Values estimated by a neural network (not simulated directly):

Q: What does ML-r2SCAN+U+rVV10 give for Rb₄W₂OCl₁₀ (I4/mmm)?
A: The electron effective mass is 10.8 m₀.

Task: estimate the ML-RPBE result for the (11-24) facet of Hf₄SeS₃ (P-6m2).
Answer: RPBE-calculated oxygen adsorption energy ΔE_O* -2.91 eV

Q: What does ML-r2SCAN meta-GGA give for K₄Pt₅I₆Cl₁₂ (P-1) (temperature: 300)?
A: The mean κ_lat at room temperature with no phonon–isotope scattering (r2SCAN phonon BTE) is 0.33 W/(m·K).

Q: What does ML-r2SCAN+rVV10 give for an orthorhombic CuSe₂(010)/orthorhombic LaScO₃(001) stack (remark: this method failed a lab check)?
A: The work of separation W_sep is 0.69 J/m^2.